Machine-learning estimates for known or invented materials (not first-principles results).

Task: estimate the ML-DFT (r2SCAN) result for PdDy₂Ge (space group P2₁/m, #11) (remark: 4f levels left out).
Answer: estimated Eg 0.00 eV

Task: estimate the ML-r2SCAN+U+rVV10 result for RuV₂Mn₂HfCl₄O₇ (space group P2, #3).
Answer: formation energy -2.22 eV atom⁻¹

Task: estimate the ML-DFT (r2SCAN) result for Ga₆NiBa (space group P4/mmm, #123).
Answer: intraband plasma frequency 5.03 eV

Q: What does ML-r2SCAN+U give for TiNi₁₂Ca₇O₃₂ (space group Cm, #8)?
A: The bulk modulus B is 129 GPa.

Q: What does ML-DFT (r2SCAN) give for v_Al⁰ in Al₁₂Mn₅Y₂ (space group R3̄m, #166) (Al-rich)?
A: The defect formation energy is 1.35 eV.

Q: What does ML-r2SCAN+rVV10 give for MgCdS2 (space group P212121)?
A: The estimated Eg is 2.70 eV.

Task: estimate the ML-DFT (r2SCAN) result for Si3RhS6 (space group R-3) (remark: without LO-TO splitting).
Answer: maximum zone-center phonon frequency (no LO-TO splitting) 610 cm^-1

Q: What does ML-DFT (r2SCAN) give for a solid solution of fluorine in copper at a temperature of 700 K?
A: The grain boundary segregation free energy is -0.92 eV.

Task: estimate the ML-DFT (r2SCAN) result for titanium-iron-yttrium metallic glass (64 at.% Ti, 25 at.% Fe and 11 at.% Y) (remark: a learned potential made the glass).
Answer: per-atom formation energy 0.10 eV atom⁻¹

Task: estimate the ML-r2SCAN+rVV10 result for BeK₂Ge (space group F4̄3m, #216) (temperature: 300).
Answer: lattice contribution to the thermal conductivity at room temperature (directional average, single isotope per element, r2SCAN + BTE) 1.88 W/m-K

Q: What does ML-r2SCAN+rVV10 give for Ho₂(Ge₃H₂O₆)₃·6H₂O (space group R32, #155)?
A: The bulk modulus B is 39.7 GPa.

Task: estimate the ML-DFT (r2SCAN) result for a (011) slab of CuYSr (space group Imma, #74).
Answer: E_vac − EF 2.54 eV

Q: What does ML-r2SCAN+rVV10 with HSE06 band edges give for the Pt₂Si (100) (I4/mmm)/KZnF₃ (100) (Pm3̄m) interface (remark: this method failed a lab check)?
A: The Ec − EF at the interface is 3.58 eV.

Q: What does ML-r2SCAN+rVV10 with HSE06 band edges give for a film of Rh (001) on LiNbO₃ (112̄0)?
A: The Ec − EF at the interface is 1.40 eV.

Task: estimate the ML-r2SCAN+rVV10 result for amorphous Al57Sr27Zr16 oxynitride with 42% N (remark: a learned potential made the glass).
Answer: per-atom formation energy -2.45 eV atom⁻¹

Q: What does an ML model of the study of a defect (r2SCAN, against HSE06's band edges) give for Hᵢ in ZrMgO₃ (space group R3c, #161) (remark: further charges may be stable)?
A: The defect formation energy at mid-gap under the most favorable growth conditions is 0.95 eV.